Estimates, from a fitted model

Each compound, then its ML-estimated mean atomic volume [Å³ per atom]
NaK$_{3}$As$_{2}$O$_{6}$F$_{2}$ 16.1
GaMgGe 19.3
NdMnS$_{5}$As 22
LuH$_{2}$SiO$_{3}$F$_{3}$ 10.3
AsNF$_{2}$ 15.8
Cs3K9Nd3B7O21 16.4
NiPrGe 20
H$_{16}$TiTl$_{6}$N$_{2}$Cl$_{2}$O$_{2}$ 14.8
Cr$_{3}$Y$_{2}$O$_{12}$ 15.7
HoMg3 24
GdCsH$_{2}$S$_{2}$O$_{9}$ 14.0
GeC4O4 (P21/c) 15.9
ZnH$_{8}$C$_{4}$Cl$_{2}$O$_{2}$ 11.3
MoGdSr$_{2}$O$_{6}$ 14.1
RbTa$_{4}$Te$_{2}$AuO$_{18}$ 14.4
BiCsO$_{2}$ 24
HgCuSr$_{2}$O$_{4}$ 15.4
CoSbS2Cl 21
La$_{4}$Br$_{5}$O$_{2}$ 27
CdTe$_{3}$As$_{2}$S 28
Ce$_{0.96}$Ba$_{0.04}$CoGe 20
Ta$_{9}$SbO$_{25}$ 12.6
MoTlCs$_{2}$H$_{6}$ 19.4
AlMnBaF$_{7}$ 13.2
Al$_{2}$YN (Fm$\bar{3}$m) 15.8
KLuO2 15.3
K2EuSiTe5 (P21/c) 35
H$_{8}$C$_{2}$SeS$_{2}$Br$_{2}$O$_{4}$ (P2$_{1}$/c) 14.3
VNaBeO$_{4}$ 12.2
ScBr3 30
Fe$_{2}$SeO$_{6}$ 11.5
AgCo2RhO3F2 11.6